Machine-learning estimates, not calculations

* m-HfO2, nearest-neighbour configuration of Ta on the Hf sublattice and the Sc-on-Hf substitution: ML-predicted HSE06 (remark: shallow levels aren't counted) distance of the -1/-2 level below the conduction band 0.3 eV
* wurtzite AlN, C_Al substitutional defect and one H atom in an interstitial position on neighbouring sites: estimated HSE06 (remark: shallow levels aren't counted) thermodynamic charge transition level (0/-2) from the valence band 4.67 eV
* alpha-Al2O3 (space group R-3c), interstitial Cu with interstitial Mn as its nearest neighbour: ML-HSE06 (remark: shallow levels aren't counted) -1/-2 level, VBM-referenced 7.72 eV
* 2H-WSe2 (space group P63/mmc), complex of a Nb_W substitution and Ta on the W site: ML-HSE06 (remark: shallow levels aren't counted) transition level above valence band (-1/-2) 0.4 eV
* tetragonal SrTiO3 (space group I4/mcm), 1NN complex of the Zn-on-Ti substitution with Ta on the Sr sublattice: ML-estimated HSE06 (remark: shallow levels aren't counted) +1/0 level, VBM-referenced 2.92 eV
* bulk hexagonal BN, nearest-neighbour pair of substitutional O on the N site and Sc at a site normally held by B: estimated HSE06 (remark: shallow levels aren't counted) ε(+1/0) measured down from the conduction band edge 1.98 eV
* wurtzite GaN, Cl in place of one N atom paired with a N vacancy: estimated HSE06 (remark: shallow levels aren't counted) +3/+2 thermodynamic level (from VBM) 1.97 eV
* bixbyite In2O3 (space group Ia-3), Hf_In-V_In pair: surrogate HSE06 binding energy (positive if they attract) (Hf_In(+1) + v_In(0) → Hf_In–v_In(+1)) 0.49 eV
* baddeleyite (ZrO2), empty Zr lattice site directly beside the Al-on-Zr substitution: surrogate HSE06 association energy for Al_Zr(-1) + v_Zr(-2) → Al_Zr–v_Zr(-3) 0.7 eV
* rutile SnO2 (space group P42/mnm), substitutional Re on the Sn sublattice paired with an extra, interstitial Li atom: ML-predicted HSE06 (remark: shallow levels aren't counted) +2/+1 charge-state transition energy above the VBM 2.83 eV
* rutile GeO2, interstitial Mn in the +1 charge state: ML-estimated r2SCAN migration energy 0.56 eV
* 4H-SiC (space group P63mc), Au_C-Zn_C complex: surrogate HSE06 (remark: shallow levels aren't counted) ε(+1/0) above the valence band maximum 0.88 eV
* HfZrO4 (space group Pc), vacancy left by a missing O atom directly beside substitutional Na on the Hf site, an ordered alloy: ML-predicted HSE06 binding energy (positive if they attract) (Na_Hf(-3) + v_O(+2) → Na_Hf–v_O(-1)) 2.08 eV
* InGaZnO4 (space group P2/m), Sr on the Ga sublattice with a vacancy on the O sublattice as its nearest neighbour, an ordered alloy: ML-HSE06 binding energy (positive if they attract) (between neutral defects) 2.74 eV
* Si2N2O (space group Cmc21), Sn-on-Si substitution and Te occupying one N site side by side: ML-estimated HSE06 neutral complex dissociation energy 1.54 eV
* C (space group Fd-3m), Ag on the C sublattice paired with S substituting for C at nearest-neighbour distance: estimated HSE06 (remark: shallow levels aren't counted) ε(+1/0) referenced to the valence band edge 1.9 eV
* wurtzite ZnO (space group P63mc), Ge on Zn's site next to In on Zn's site: surrogate HSE06 (remark: shallow levels aren't counted) transition level above valence band (+2/+1) 1.98 eV
* quartz (SiO2) (space group P3221), interstitial fluorine paired with a potassium atom at an interstitial site: ML-predicted HSE06 (remark: shallow levels aren't counted) energy of the 0/-2 transition above the valence band top 7.41 eV
* rhombohedral LaAlO3 (space group R-3c), N_O substitution beside Be on the Al site: ML-HSE06 (remark: shallow levels aren't counted) position of the +2/-1 level above the VBM 1.79 eV
* zinc-blende GaAs, single P atom replacing Ga and Ba occupying one Ga site on neighbouring sites: ML-predicted HSE06 (remark: shallow levels aren't counted) transition level for +1/-1 relative to the VBM 1.11 eV
* BAs (space group F-43m), migration of interstitial Si, zinc-blende, charge +2: ML-r2SCAN migration energy 1.59 eV
* zinc-blende CdTe, Hf on Cd's site next to a vacancy of Cd: ML-HSE06 neutral-state association energy 3.1 eV
* zinc-blende InP, single Ca atom replacing In and a single P atom replacing In on neighbouring sites: estimated HSE06 energy lowering upon pairing, Ca_In(-1) + P_In(+1) → Ca_In–P_In(0) 0.51 eV
* 2H-WS2 (space group P63/mmc), phosphorus replacing a tungsten atom paired with silicon on the tungsten site: surrogate HSE06 E_B (neutral) 0.21 eV
* Cu2O (space group Pn-3m), mobile interstitial Cr [+1], cuprite: surrogate HSE06 migration barrier 0.57 eV
* germanium, N_i interstitial beside a Cl interstitial: ML-HSE06 binding energy (positive if they attract) (between neutral defects) 1.72 eV
* beta-Si3N4, Ga atom occupying a Si site paired with the N vacancy: surrogate HSE06 binding energy (attraction positive) for Ga_Si(-1) + v_N(+1) → Ga_Si–v_N(0) 1.77 eV
* bixbyite Sc2O3, substitutional tin on the scandium sublattice paired with zirconium at a scandium site: estimated HSE06 binding energy (positive if they attract) (between neutral defects) 1.82 eV
* litharge-type SnO, S atom occupying an O site next to Si on the Sn site: ML-predicted HSE06 binding energy with pair and constituents neutral 0.14 eV
* β-Ga2O3, Cu on the Ga site paired with an O vacancy: surrogate HSE06 (remark: shallow levels aren't counted) transition level above valence band (+1/0) 1.85 eV
* hexagonal La2O3, chlorine on the oxygen site next to a Fe_i interstitial: surrogate HSE06 binding energy (positive if they attract) (Fermi level at mid-gap) 0.03 eV
* bcc W, Cd_W with a neighbouring V_W: ML-r2SCAN migration enthalpy 2.09 eV